formula  space group  method  ΔH$_f$ (incl. SOC) [eV per atom]
Ir2 Na1 Pb2 Rb3  Pm  ML-r2SCAN meta-GGA  -0.04
Bi4 In4 Mg1  I4/m  ML-r2SCAN+rVV10  0.04
Ag1 Cl2 I2 Tl2  Fdd2  ML-r2SCAN+rVV10  -0.64
Ca1 Cs2 O4 Pb1  P2/m  ML-r2SCAN meta-GGA  -1.74
Hf1 Li4 Mn1 O6  C2  ML-r2SCAN+U  -2.61
Al1 Cu2 F8 Na1  Ibam  ML-r2SCAN meta-GGA  -2.73
Mg3 Sn1 Zn2  Cmmm  ML-r2SCAN meta-GGA  -0.06
F12 S3 Tl2 V1  R$\bar{3}$m  ML-r2SCAN meta-GGA  -2.19
Pd5 Te1 Y1  P4/mmm  ML-r2SCAN meta-GGA  -0.63
Ho2 Mg1 Sn2  P4/mbm  ML-r2SCAN+rVV10  -0.72
Br1 Hg1 Na1 S1  Pmma  ML-r2SCAN+rVV10  -0.92
Ag1 N1 Sc2 Y1  P4/mmm  ML-r2SCAN meta-GGA  -1.00